compound & space group & system & functional & result \\
\hline
amorphous silicon titanium oxide (Si$_{0.66}$Ti$_{0.34}$O$_2$) & - & - & an ML model of a learned potential & ρ 2.61 g/cc \\
Bi & R-3m & dilute Ag solute & ML-r2SCAN+rVV10 & dissolution energy from the elemental solute 1.09 eV \\